Machine-learned estimates follow: all values approximate what the named method would give, and none is a calculation or measurement. Some random noise has been added.

For the complex formed by substitutional Sb and the Co interstitial (Sb_{Ge}–Co_{i}) in diamond-cubic Ge, the pairing energy (neutral defects, positive means attraction) at the ML-estimated HSE06 level of theory is 0.2 eV.
Within the ML-estimated HSE06 approximation, the binding energy (positive if they attract) (between neutral defects) for the Fe(i)–O(P) complex in GaP takes the value 0.9 eV.
The ML-estimated r2SCAN functional places the segregation energy per atom (most stable interface position minus a position inside the semiconductor) for a single Mo interstitial at an interface site in the niobium digermanide (CrSi2 type)/silicon (111) stack (remark: an idealized interface) at -2.58 eV.
In the case of Ni on Ge's site next to Sr on Si's site in zinc-blende SiGe (F-43m, an ordered alloy), the complex binding energy (positive = bound) for neutral pair from neutral constituents from ML-estimated HSE06 is 2.03 eV.
Within ML-estimated HSE06, the binding energy (neutral pair from neutral constituents, positive if bound) for the Nb–Cu complex (Nbᵢ–Cu_Si) in zinc-blende Si₀.₅Ge₀.₅ (ordered alloy) comes to about 2.0 eV.
For the Zr<sub>5</sub>Pb<sub>3</sub> (relaxed from COD 1522609)/silicon (100) heterointerface hosting Al on a host lattice site (remark: an idealized interface), the segregation energy per dopant atom expected from ML-estimated r2SCAN is -1.27 eV.
Density functional theory with ML-estimated HSE06 puts the binding energy (positive if they attract) (between neutral defects) for the (Hfᵢ–Hfᵢ) defect complex in silicon (Si) at about 1.4 eV.
For a complex of Co at an interstitial site and a C dopant on a S site in 2H-tungsten(IV) sulfide, the E_bind for neutral defects (positive = bound) expected from ML-estimated HSE06 is 2.0 eV.
[ML-estimated HSE06] The binding energy (energy cost of separating the pair) for neutral pair from neutral constituents for the nitrogen vacancy neighboring substitutional vanadium on the silicon site in beta-Si$_{3}$N$_{4}$ is 1.9 eV.
Based on ML-estimated HSE06, the binding energy for neutral defects (positive means attraction) for interstitial Au next to interstitial Pd in wurtzite AlN (P63mc) is estimated at 3.3 eV.
Applied to rhenium (0001) bonded to titanium dioxide (101) (rutile type) with 6.0 atoms/nm² of O in between (remark: this method failed a lab check: a work of adhesion's change between two substrates), ML-estimated r2SCAN+rVV10 gives the work of separation (relaxed separated slabs minus the joined interface, per unit area, with the impurity on its preferred side) as 1.1 J/m².
The relaxed adhesion energy (work per area to split the interface, minimized over which surface keeps the impurity) obtained with ML-estimated r2SCAN for tin (100) on litharge-structured tin monoxide (001) with 6.2e14 atoms/cm² of S trapped beneath the film (remark: not checked against measurements) is 0.2 J/m².
In the ML-estimated r2SCAN description of a single Te atom replacing Ge at the plane of contact between gold and germanium (110) (remark: an idealized interface), the best-site segregation energy (interface minus semiconductor interior) is about -2.3 eV.
For Se on a host lattice site at the silicon (100) face beneath a layer of Y<sub>2</sub>Au (remark: an idealized interface), the ML-estimated r2SCAN interfacial segregation energy (energy at the preferred interface site, taking the semiconductor interior as zero) is -4.2 eV.
Q: What is the ML-estimated HSE06 binding energy (positive if they attract) (between neutral defects) for the W-Ni pair (W_Hf–Ni_i) in m-hafnium(IV) oxide? A: about 3.4 eV.
For a single Au interstitial added to a cluster of three In substituted next to a vacancy in Ge, the attachment energy (one extra neutral interstitial joining a neutral cluster, positive if bound) at the ML-estimated HSE06 level of theory is 2.9 eV.
Q: What is the ML-estimated HSE06 stepwise interstitial binding energy for Si containing an interstitial Ni atom attached to a vacancy whose nearest neighbours include four Al (remark: all defects neutral)? A: about 1.8 eV.
